Machine-learning estimates, not calculations

- sapphire (alumina), nearest-neighbor V_Al–P_Al pair: surrogate HSE06 hybrid DFT (remark: shallow levels aren't counted) (+/0) CTL above the VBM 1.11 eV
- zinc-blende gallium arsenide, nearest-neighbor La_Ga–Fe_Ga pair: surrogate HSE06 hybrid DFT (remark: shallow levels aren't counted) (0/−) CTL above the VBM 0.52 eV
- alpha-quartz silica (space group P3₂21, #154), nearest-neighbor Be_Si–As_Si pair: ML-predicted HSE06 hybrid DFT (remark: shallow levels aren't counted) (0/−) CTL above the VBM 2 eV
- baddeleyite (zirconia), nearest-neighbor Si_Zr–In_Zr pair: surrogate HSE06 hybrid DFT (remark: shallow levels aren't counted) (2−/3−) CTL above the VBM 5.05 eV